Surrogate-model predictions

We ran ML-HSE06 on Ga on Si's site next to Y on Si's site in α-quartz SiO2 and found that its binding energy (attraction positive) for Ga_Si(0) + Y_Si(0) → Ga_Si–Y_Si(0) is 1.19 eV. When a Fe interstitial beside Mn in place of one Al atom in α-Al2O3 is calculated with ML-predicted HSE06, the binding energy (positive if they attract) (Fermi level at the conduction band's bottom) is 0.99 eV.